Estimates, from a fitted model

Columns: ML-estimated χ [eV]; ML-estimated highest Raman-active frequency [cm-1]; ML-estimated melting temperature [K]
K2CsAs, 0.9, 126, 870
RuYb3F13, 5.2, 641, 1184
Cs2NaRhGe6N6, 2.1, 858, 1189
Zn0.95Sn1.05N2, 4.8, 669, 1637
CsBr0.2Cl0.8, 0.14, 116, 898
K2CsN, 1.2, 309, 613
NaRb0.36K1.64Sb, 1.6, 160, 894
Na4Ca2MgSi2N6, 0.05, 899, 1479
Ag2AsF10Sb, 3.8, 690, 497
Ca2SnSeS2, 2.6, 290, 1433
Cd2CaSe3, 4.0, 212, 1403
Hf0.97S1.88Se0.12, 5.1, 336, 1710
Hg3CdS4, 4.7, 310, 1165
Cu1.08Ag0.72S, 3.8, 313, 1063
MnBi4Pb2S9, 4.0, 293, 1093
Al3CH6NSn, 3.2, 2255, 742